Estimated by a model fitted to DFT

[ML-estimated HSE06 hybrid DFT] HfZrO4 (Pc), Li on Zr's site next to interstitial Li, an ordered alloy: pairing energy (> 0 is attractive) for (Li_Zr-Li_i)[2−] from Li_Zr[3−] + Li_i[+] = 1.45 eV
[ML-estimated HSE06 hybrid DFT] 4H-carborundum (P6_3mc), defect pair of a S dopant on a C site and a S dopant on a C site: pairing energy (> 0 is attractive) for neutral defects = 0.27 eV
[surrogate HSE06 hybrid DFT] bixbyite diindium trioxide (Ia-3), defect pair of a La dopant on an In site and a N dopant on an O site: pairing energy (> 0 is attractive) for (La_In-N_O)[2+] from La_In[0] + N_O[2+] = 0.3 eV
[ML-HSE06 hybrid DFT] wurtzite gallium mononitride, defect pair of a Mn dopant on a Ga site and a Te dopant on a N site: pairing energy (> 0 is attractive) for (Mn_Ga-Te_N)[0] from Mn_Ga[−] + Te_N[+] = 1.02 eV
[surrogate HSE06 hybrid DFT] baddeleyite-type hafnium(IV) oxide, defect pair of a Se dopant on an O site and the F interstitial: pairing energy (> 0 is attractive) for (Se_O-F_i)[3+] from Se_O[4+] + F_i[−] = 2.31 eV
[estimated HSE06 hybrid DFT] alpha-quartz silicon(IV) oxide, defect pair of the H interstitial and the Na interstitial: pairing energy (> 0 is attractive) for EF at midgap = -0.71 eV
[ML-predicted HSE06 hybrid DFT] zinc-blende gallium monoarsenide (F-43m), defect pair of a B dopant on a Ga site and the K interstitial: pairing energy (> 0 is attractive) for EF at the VBM = -0.06 eV
[ML-estimated HSE06 hybrid DFT] theta-aluminum(III) oxide, defect pair of a C dopant on an O site and a N dopant on an O site: pairing energy (> 0 is attractive) for (C_O-N_O)[−] from C_O[0] + N_O[−] = 0.93 eV
[ML-HSE06 hybrid DFT] A-lanthanum sesquioxide, defect pair of a Nb dopant on a La site and a Sb dopant on a La site: pairing energy (> 0 is attractive) for (Nb_La-Sb_La)[+] from Nb_La[+] + Sb_La[0] = 0.45 eV
[surrogate HSE06 hybrid DFT] β-gallium sesquioxide, defect pair of a Li dopant on a Ga site and a Mo dopant on a Ga site: pairing energy (> 0 is attractive) for (Li_Ga-Mo_Ga)[+] from Li_Ga[−] + Mo_Ga[2+] = 2.23 eV
[ML-predicted HSE06 hybrid DFT] rock-salt magnesium monoxide, defect pair of a Se dopant on an O site and the Ni interstitial: pairing energy (> 0 is attractive) for (Se_O-Ni_i)[3+] from Se_O[+] + Ni_i[2+] = -0.02 eV
[ML-HSE06 hybrid DFT] 2H-moly disulfide (P6_3/mmc), defect pair of a Si dopant on a S site and the H interstitial: pairing energy (> 0 is attractive) for (Si_S-H_i)[0] from Si_S[−] + H_i[+] = 1.5 eV
[ML-predicted HSE06 hybrid DFT] wurtzite zinc monoxide (P6_3mc), defect pair of a B dopant on a Zn site and a Li dopant on a Zn site: pairing energy (> 0 is attractive) for (B_Zn-Li_Zn)[0] from B_Zn[+] + Li_Zn[−] = 0.63 eV
[ML-estimated HSE06 hybrid DFT] alpha-quartz germanium(IV) oxide (P3_121), defect pair of a N dopant on an O site and the Cl interstitial: pairing energy (> 0 is attractive) for (N_O-Cl_i)[3+] from N_O[2+] + Cl_i[+] = -0.59 eV
[ML-predicted HSE06 hybrid DFT] zinc-blende indium monophosphide, defect pair of a B dopant on an In site and the Cr interstitial: pairing energy (> 0 is attractive) for (B_In-Cr_i)[0] from B_In[0] + Cr_i[0] = 0.29 eV
[surrogate HSE06 hybrid DFT] C (Fd-3m), Mg on C's site next to interstitial O: pairing energy (> 0 is attractive) for (Mg_C-O_i)[0] from Mg_C[0] + O_i[0] = 4 eV
[ML-estimated HSE06 hybrid DFT] diamond-cubic germanium, defect pair of substitutional F and substitutional Sb: pairing energy (> 0 is attractive) for EF at the VBM = 0.45 eV
[ML-estimated HSE06 hybrid DFT] 2H-aluminium nitride, defect pair of a Nb dopant on an Al site and an O dopant on a N site: pairing energy (> 0 is attractive) for (Nb_Al-O_N)[−] from Nb_Al[0] + O_N[−] = 1.72 eV
[ML-estimated HSE06 hybrid DFT] cubic Y2O3 (Ia-3), La on Y's site next to interstitial Ni: pairing energy (> 0 is attractive) for (La_Y-Ni_i)[2−] from La_Y[0] + Ni_i[2−] = 0.27 eV
[ML-estimated HSE06 hybrid DFT] anatase TiO2 (I41/amd), As on Ti's site next to Se on O's site: pairing energy (> 0 is attractive) for (As_Ti-Se_O)[+] from As_Ti[+] + Se_O[0] = 0.54 eV
[ML-predicted HSE06 hybrid DFT] monoclinic zirconium(IV) oxide (P2_1/c), defect pair of a B dopant on a Zr site and a Cd dopant on a Zr site: pairing energy (> 0 is attractive) for (B_Zr-Cd_Zr)[0] from B_Zr[0] + Cd_Zr[0] = 1.27 eV
[ML-predicted HSE06 hybrid DFT] diamond cubic elemental silicon, defect pair of the C interstitial and the Fe interstitial: pairing energy (> 0 is attractive) for (C_i-Fe_i)[−] from C_i[−] + Fe_i[0] = 1.47 eV